A fitted model's guesses for real and hypothetical materials (not simulated directly)

Within ML-r²SCAN+rVV10, a cubic NiSi₂ (111)/cubic MgIn₂S₄ (100) stack (remark: this method failed a lab check) is found to have a work of separation of 0.95 J/m².